Within ML-DFT (r2SCAN), AsCaO₆Ta (Pna2₁, No. 33) is found to have a modulus of rigidity (G) of 96 GPa. Within ML-DFT (r2SCAN), ordered Hf₀.₅Ti₀.₅Ni (P2₁/m, No. 11) is found to have a modulus of rigidity (G) of 41 GPa. Within ML-r2SCAN+rVV10, S₄Sb₂Sr (Cc, No. 9) is found to have a modulus of rigidity (G) of 13 GPa. Al₁₃C₉O₇Sc (Pm, No. 6) was studied in ML-DFT (r2SCAN), where its modulus of rigidity (G) equals 93 GPa. Within ML-DFT (r2SCAN), Ge₅Ni₁₂ (Pbam, No. 55) is found to have a modulus of rigidity (G) of 65 GPa. FeGePdRh (P3₂21, No. 154) was studied in ML-DFT (r2SCAN), where its modulus of rigidity (G) equals 46 GPa. As₅Bi (P2₁, No. 4) was studied in ML-DFT (r2SCAN), where its modulus of rigidity (G) equals 18 GPa. Ni₆S₁₄Zr₇ (P3, No. 143) was studied in ML-r2SCAN+rVV10, where its modulus of rigidity (G) equals 57 GPa.